Surrogate-model predictions

| compound | theory | remark | interfacial work of separation [J/m²] |
|---|---|---|---|
| monoclinic MoO2(100) grown on hexagonal K3P(10-10) | ML-predicted r2SCAN+rVV10 | this method failed a lab check: work of separation | 0.76 |
| cubic NbC(100) grown on orthorhombic ZrGe2(010) | ML-predicted r2SCAN+rVV10 | - | 2.04 |
| P-31c Ti3O(0001) on R-3m B13C2(01-12) | ML-predicted r2SCAN+rVV10 | - | 6.5 |
| Pm-3m CsAu(110) on Fd-3m MgSc2S4(110) | ML-predicted r2SCAN+rVV10 | - | 0.85 |
| cubic LaPt2(111) grown on orthorhombic Ca2SnO4(010) | ML-predicted r2SCAN+rVV10 | this method failed a lab check: work of separation | 2.59 |
| I4/mmm In(110) on I-4 Cu2ZnSnS4(001) | ML-predicted r2SCAN+rVV10 | this method failed a lab check: work of separation | 1.52 |
| orthorhombic Y4C5(100) grown on cubic HfO2(111) | ML-predicted r2SCAN+rVV10 | this method failed a lab check: work of separation | 1.54 |
| orthorhombic AlO2H(100) grown on rhombohedral TlSbTe2(01-12) | ML-predicted r2SCAN+rVV10 | - | 0.26 |
| Pm-3m ScPt3(111) on Pm-3m CoAl(110) | ML-predicted r2SCAN+rVV10 | - | 4.06 |
| cubic Pd(110) grown on tetragonal ThCl4(100) | ML-predicted r2SCAN+rVV10 | this method failed a lab check: work of separation | 0.76 |
| monoclinic ZnAs2(100) grown on cubic Cu3TaS4(100) | ML-predicted r2SCAN+rVV10 | - | 0.63 |
| orthorhombic CrB4(101) grown on cubic YAg(100) | ML-predicted r2SCAN+rVV10 | - | 3.21 |
| cubic ScPt(110) grown on tetragonal Sr2ZnN2(001) | ML-predicted r2SCAN+rVV10 | this method failed a lab check: work of separation | 1.16 |
| tetragonal Mo2N(100) grown on orthorhombic RuSb2(010) | ML-predicted r2SCAN+rVV10 | this method failed a lab check: work of separation | 1.95 |
| cubic YRh2(100) grown on monoclinic TaSb2(10-1) | ML-predicted r2SCAN+rVV10 | - | 2.27 |
| cubic ScB12(110) grown on hexagonal Cr2AlC(0001) | ML-predicted r2SCAN+rVV10 | - | 5.14 |
| P63/mmc Ho(10-11) on Pnma NiSi(011) | ML-predicted r2SCAN+rVV10 | - | 3.68 |
| trigonal Ge2As2Te5(0001) grown on cubic GeTe(100) | ML-predicted r2SCAN+rVV10 | - | 0.32 |
| P6/mmm HfB2(10-11) on Fm-3m ScSe(100) | ML-predicted r2SCAN+rVV10 | - | 1.64 |
| TaN(10-11) (P-62m) grown on cubic Cs2SnCl6(100) | ML-predicted r2SCAN+rVV10 | this method failed a lab check: work of separation | 0.43 |
| orthorhombic WTe2(001) grown on tetragonal Ta5Si3(101) | ML-predicted r2SCAN+rVV10 | - | 1.51 |
| rhombohedral PdCoO2(01-12) grown on rhombohedral AgScO2(0001) | ML-predicted r2SCAN+rVV10 | this method failed a lab check: work of separation | 1.21 |
| Fd-3m YIr2(111) on Pm-3m ThTe(111) | ML-predicted r2SCAN+rVV10 | - | 4.61 |
| rhombohedral Bi(01-15) grown on cubic Cu(100) | ML-predicted r2SCAN+rVV10 | - | 1.59 |
| P213 RhSi(110) on Immm Rb2PtS2(001) | ML-predicted r2SCAN+rVV10 | this method failed a lab check: work of separation | 0.52 |
| tetragonal TaRu(110) grown on cubic GaAs(110) | ML-predicted r2SCAN+rVV10 | this method failed a lab check: work of separation | 2.6 |
| orthorhombic HfSi(001) grown on orthorhombic K2Se3(110) | ML-predicted r2SCAN+rVV10 | this method failed a lab check: work of separation | 1.2 |
| trigonal BaZnO2(01-12) grown on orthorhombic Rh2S3(100) | ML-predicted r2SCAN+rVV10 | - | 1.17 |
| trigonal HfTe2(0001) grown on orthorhombic SrNbO3(010) | ML-predicted r2SCAN+rVV10 | - | 1.08 |
| CuAl2-structured W2B(101)/Ta(110) interface | ML-predicted r2SCAN+rVV10 | this method has passed no lab check, and failed one on pairs that react | 5.8 |
| P63/mmc NiAs(10-10) on Fd-3m PrMg2(110) | ML-predicted r2SCAN+rVV10 | - | 2.72 |
| orthorhombic Si2N2O(110) grown on orthorhombic SnS(100) | ML-predicted r2SCAN+rVV10 | - | 0.8 |